ML estimates (not calculations):

With ML-r2SCAN+rVV10, we obtain for ThMg₁₇TcAs₇N₂₆ (No. 8) a bulk modulus of 135 GPa. With ML-r2SCAN meta-GGA, we obtain for Er₄Lu₆I₅Br₂₅ (No. 22) an electronic permittivity by r2SCAN of 3.28. Calculations on Pd(001) on NiSi(210) (MnP structure) with ML-r2SCAN+rVV10 (remark: this method failed a lab check) yield a work of separation of 4.12 J/m². Calculations on TiSi(110)/body-centered cubic W(110) with ML-r2SCAN+rVV10 (remark: this method failed a lab check) yield a work of separation of 4.20 J/m². With ML-r2SCAN+rVV10, we obtain for P31c Si3N4(10-10) on P-4m2 AlGaAs2(100) [zincblende (110)] (remark: this method failed a lab check) a work of separation of 1.88 J/m². With ML-r2SCANh, we obtain for Zr₃SnO₈ (No. 3) a static dielectric constant of 19.6. With ML-r2SCAN meta-GGA, we obtain for Dy2ErAl4V2Sn6 (I4/mmm) a shear modulus of 59 GPa. With ML-RPBE, we obtain for the (101) face of HfAu₂Si (No. 62) an adsorption energy of H by RPBE of -0.31 eV. Calculations on Pb3Zr on amorphous ZrO2 with ML-r2SCAN meta-GGA (remark: a learned potential made the glass; this method failed a lab check) yield an effective work function of 3.83 eV. Calculations on the (100) face of YFe₂ (No. 227) with ML-r2SCAN meta-GGA yield a work function of 3.20 eV. Calculations on TaC(100)/CuInSe₂(110) with ML-r2SCAN+rVV10 (remark: this method failed a lab check) yield a work of separation of 0.89 J/m². Calculations on the (121) surface of MgIn2Te4 (I-4) with an ML model of the study of adsorption in HSE06 (starting from r2SCAN+rVV10's structures) yield an adsorption energy of S by HSE06 of 0.19 eV.